crystal & space group & system & method & result \\
\hline
TiNi₃Si₂ & C2/m & (113̄)-oriented surface & ML-RPBE & RPBE adsorption energy of O -1.12 eV \\
HgRh₂S₄ & Fd3̄m & (311)-oriented surface & an ML model of the study of adsorption in HSE06 (starting from r²SCAN's structures) & ΔE_O* (HSE06) 1.11 eV \\
Sc₃MgC & C2/m & (301̄)-oriented surface & ML-RPBE & energy of adsorption of OH (GGA-RPBE) -2.53 eV \\
Pt₇Si₂Bi & I4/mmm & (301)-oriented surface & ML-r2SCAN & NH₃ adsorption energy (r2SCAN) -1.05 eV \\